Surrogate-model predictions

compound, method, remark, result
Mo(110) on Pb-terminated PbTiO₃(100), ML-estimated r2SCAN+rVV10, this method failed a lab check: a work of adhesion's change between two substrates, work of interfacial separation per unit area 1.18 J/m²
CaS(100) on top of BaB₂Se₆(001), ML-estimated r2SCAN+rVV10, -, interface separation energy 0.28 J/m²
LaMg(110) on top of RbLaSe₂(10-14), ML-estimated r2SCAN+rVV10, this method failed a lab check: work of separation, interface separation energy 0.67 J/m²
NbGa₃(001) on top of Mg(10-10), ML-estimated r2SCAN+rVV10, -, interface separation energy 2.1 J/m²